Approximate values from a learned model for possibly hypothetical materials (not first-principles results)

crystal	functional	remark	static dielectric constant
amorphous 75Nb2O5·25Ga2O3	ML-r2SCAN	a learned potential made the glass	18.3
a-Si0.52Al0.35Zr0.13O1.327N0.332	ML-r2SCAN	a learned potential made the glass	8.0
a-Si0.87Al0.09Ca0.04O0.333N1.055	ML-r2SCAN	a learned potential made the glass	8.2
amorphous 48.6TiO2·38.4HfO2·13Sc2O3	ML-r2SCAN	a learned potential made the glass	23.4